A fitted model's guesses for real and hypothetical materials:

[ML-r²SCAN+rVV10] C6H6N2OS2 in P21, no. 4, O/N site exchange, charge: 0: close anti-site pair energy = 0.77 eV
[ML-r²SCAN] Si2As2O7 in P3, no. 143, As/Si site exchange, charge: 0: close anti-site pair energy = 2.45 eV
[ML-r²SCAN] LaMg2 in P63/mmc, no. 194, La/Mg site exchange, charge: 0: close anti-site pair energy = 1.00 eV
[ML-r²SCAN] Ca3Y2Al6Zn5Ag23 in C2, no. 5, Al/Ag site exchange, charge: 0: close anti-site pair energy = -0.07 eV
[ML-r²SCAN] YNi2In in Fm-3m, no. 225, In/Y site exchange, charge: 0: close anti-site pair energy = 1.32 eV
[ML-r²SCAN] Ta7Mo in Pmmm, no. 47, Mo/Ta site exchange, charge: 0: close anti-site pair energy = -0.10 eV
[ML-r²SCAN] Mn3HfC in Pm-3m, no. 221, Hf/Mn site exchange, charge: 0: close anti-site pair energy = 1.51 eV
[ML-r²SCAN] Ca2Y2HfSiO9 in Pnma, no. 62, Ca/Si site exchange, charge: 0: close anti-site pair energy = 3.95 eV